Surrogate-model predictions for possibly hypothetical materials.

With ML-r2SCAN meta-GGA, we obtain for Tm4CdO2 [P-3, #147] a ρ(300 K) of 74 μΩ·cm.
Calculations on Ta14Fe5CuRu2 [P4] with ML-r2SCAN meta-GGA yield a ρ(300 K) of 54 μΩ·cm.
With ML-PBEsol+SOC, we obtain for Zn3Ge [I41/amd] a ρ(300 K) of 11.5 μΩ·cm.
Calculations on ZrPdZn [P63/mmc, #194] with ML-r2SCAN meta-GGA yield a ρ(300 K) of 33.2 μΩ·cm.
Calculations on GeInTe3 [R3m] with ML-r2SCAN meta-GGA yield a ρ(300 K) of 72 μΩ·cm.
Calculations on Nd2Zr3N3 [P4/nmm, #129] with ML-r2SCAN meta-GGA yield a ρ(300 K) of 43.3 μΩ·cm.
Calculations on Ca3Ag8Ga3 [Immm, #71] with ML-r2SCAN meta-GGA yield a ρ(300 K) of 23.6 μΩ·cm.
Calculations on Nd4N3Br [P63/mmc, #194] with ML-r2SCAN meta-GGA yield a ρ(300 K) of 86 μΩ·cm.